hexagonal Ag (silver) in P6₃/mmc, V at infinite dilution / ML-r²SCAN / heat of solution ΔH_sol from the pure element: 1.08 eV
monoclinic NbMgLaCaO₆ in Cm / ML-HSE06 / clamped-ion dielectric permittivity ε(∞): 4.12
cubic Ru₃Cr₂Mg₃ in Fm3̄m / ML-r²SCAN / predicted band gap: 0.00 eV
LaSc₀.₇₅Y₀.₂₅O₃/Ba₀.₅Pb₀.₅SnO₃ heterojunction, strained to Ba₀.₅Pb₀.₅ZrO₃ (001) / an ML model of a dielectric-dependent hybrid with spin–orbit coupling (remark: this method failed a lab check) / conduction-band offset (Ba₀.₅Pb₀.₅SnO₃ minus LaSc₀.₇₅Y₀.₂₅O₃): -3.39 eV
triclinic VTi₃Pa₂Ca₄O₁₅ in P1̄ / ML-r²SCAN, quasi-harmonic to first order / αV/3 at 300 K (r2SCAN): 8.5 ×10⁻⁶ K⁻¹
PrTiSbO6 in P-31c, (10-10) surface, from the bulk band edges / ML-r²SCAN (remark: 4f levels left out) / ionization potential (IP): 6.93 eV
β-AlIn0.25Ga0.75O3/β-Al0.5In0.5GaO3 on β-Ga2O3(−201) / an ML model of a dielectric-dependent hybrid with spin–orbit coupling (remark: this method failed a lab check) / conduction-band offset (β-Al₀.₅In₀.₅GaO₃ minus β-AlIn₀.₂₅Ga₀.₇₅O₃): -0.53 eV
bcc germanium, Ce at infinite dilution / ML-r²SCAN / heat of solution ΔH_sol from the pure element: -0.39 eV